Surrogate-model predictions

* V3Ge(100)/MgPSe3(0001) stack: ML-r²SCAN+rVV10 (remark: this method failed a lab check: work of separation) ideal work of separation 2.29 J/m²